Rough figures, taken from calculations and perturbed at random.

We consider Tl-doped Ag at 900 K, for which the approximate r2SCAN meta-GGA segregation energy at the deepest site is about -0.36 eV.
The hole barrier from the first layer into the second for PbHfO3/KTa0.25Nb0.75O3 on PbHfO3(001), according to approximate dielectric-dependent hybrid with spin–orbit coupling, is 0.44 eV.
According to approximate HSE06 with spin–orbit coupling, the hole barrier from the first layer into the second for In0.3125Ga0.6875As0.5625Sb0.4375/InAs on InAs(001) equals 0.41 eV.
As for the LuNbO4 (010)/SrIn2P2 (0001) heterointerface, the valence offset (film less substrate) with approximate r²SCAN+rVV10 with HSE06 band edges comes out at -3.8 eV.
Here the conduction offset (film less substrate) for the cubic ZnS (110)/NbRuSb (110) heterointerface is given by approximate r²SCAN+rVV10 with HSE06 band edges as about 0.40 eV.
According to approximate r²SCAN+rVV10 with HSE06 band edges, the electron barrier from the lower sheet into the upper for the 2D heterostructure WS2/BiTeCl equals 1.82 eV.
The short answer is that the approximate r2SCAN meta-GGA solute-vacancy binding energy (positive if they attract) for migration of the Mo_Ta–Vac_Ta pair in cubic Ta (Im-3m, bcc) is about 0.10 eV.
We consider arsenic replacing silicon at site 2 (surrounded by 2 Ti and 2 Si) in atomic plane 1 of sample 10 of an amorphous Ti0.50Si0.50 contact on silicon, for which the approximate r²SCAN (VASP, relaxed) shift of the electron barrier is about -0.01 eV.
The approximate HSE06 with spin–orbit coupling prediction for the electron barrier from the first layer into the second of the interface of GaAs with GaP0.125As0.875 (substrate: GaAs(001)) is 0.29 eV.
This section concerns migration of the Au_Co–Vac_Co pair in hexagonal Co (P6_3/mmc, hcp), whose activation energy of diffusion in approximate r2SCAN meta-GGA is 2.41 eV.
Applied to Cl_i at the Al0.25Ga0.75As/GaAs(001) heterointerface (1.56×10¹⁴ cm⁻²), approximate HSE06 hybrid DFT gives the shift of the band offsets (Al0.25Ga0.75As less GaAs) as 0.04 eV.
